A machine-learned model estimated all of the following values to approximate the stated functional; they are not calculations or measurements. Some random noise has been added.

[ML-predicted HSE06] The association energy (energy released on pairing, with all species neutral) for monolayer MoSe2 containing the H adatom and the Li_Mo substitutional defect as nearest neighbours is 1.68 eV.
The ML-predicted r2SCAN functional places the relaxed separation work for rutile-type RuO2(100) covered first with Cr impurities at 2.1e14 cm⁻² and then with Au(111) (remark: not checked against measurements) at about 0.33 J/m2.
The ML-predicted HSE06 prediction for the defect-pair binding energy of a complex of S at an interstitial site and Re on a host lattice site at nearest-neighbour separation in germanium (remark: all defects neutral) is 1.40 eV.
Note that the ML-predicted r2SCAN+rVV10 interfacial work of separation (both surfaces relaxed, impurity retained by the one that binds it more strongly) for Co(0001) bonded to ζ-Fe2N-type Mo2C(101) with F at a coverage of 0.44 ML in between (remark: this method has passed no lab check, and failed one on pairs that react) is 0.57 J/m2.
ML-predicted HSE06 predicts the neutral-state binding energy for the first-neighbour pair formed by the H_O substitutional defect and a vacancy left by a missing N atom in orthorhombic Si2N2O to be about 0.8 eV.
The short answer is that the ML-predicted r2SCAN segregation energy (best interface site versus semiconductor bulk, negative values favour pile-up) for an interface between TiAl and Ge(111) containing the O_i defect (remark: an idealized interface) is -2.33 eV.
With ML-predicted r2SCAN, the bulk-to-interface transfer energy (dopant energy at the best interface site minus that in the semiconductor) for the vanadium interstitial at an interface site in the Pb/Ge(001) stack (remark: an idealized interface) is -1.82 eV.
Checked the ML-predicted r2SCAN impurity-modified work of separation for Cd(0001) on HfO2(001) (baddeleyite structure) with H at a coverage of 0.80 ML trapped beneath the film (remark: not checked against measurements) and got 0.1 J/m².
Method: ML-predicted HSE06; property: total vacancy-dopant binding energy; structure: a cluster of one C and three Zn substituted next to a vacancy in germanium (remark: all defects neutral); value: 3.0 eV.
For a system consisting of a complex of the Cr_i defect and an extra Hf atom between lattice sites at nearest-neighbour separation in WS2 (P63/mmc), the ML-predicted HSE06 pair dissociation energy (energy needed to split the neutral pair into isolated neutral defects) is about 0.62 eV.
The pair stabilization energy (energy saved by combining two neutral defects into a neutral complex) obtained with ML-predicted HSE06 for As on the O sublattice and the Cr-on-Al substitution on neighbouring sites in Al2O3 (C2/m) is about 1.5 eV.
For reference, the ML-predicted r2SCAN segregation energy (negative when the best interface site is more stable than a site inside the semiconductor) for the B_i defect at the interface that SiGe(001) forms with amorphous Y2O3 (remark: an idealized interface; a learned potential made the glass) is -1.5 eV.
